Estimates, from a fitted model

For each compound: ML-estimated band-gap energy [eV]; ML-estimated melting point [K]
B0.18Ga0.82Br3, 4.32 369
Ga0.97Co0.03N, 3.01 2262
Ti2Te3MoO13, 3.00 1111
Cs2TeI5.4Br0.6, 1.49 823
YBS3, 2.90 1360
ZrCl0.02O1.98, 5.43 2758
RbGeClO (Pca21), 3.67 681
Rb1.2ZrAg0.8Se2O6F2, 3.83 970